Machine-learning estimates, not calculations

- α-Al2O3, complex of Ge on the Al sublattice and the Be-on-Al substitution at nearest-neighbour separation: ML-predicted HSE06 fixed-charge binding energy for Be_Al(-1) + Ge_Al(+1) → Be_Al–Ge_Al(0) 0.72 eV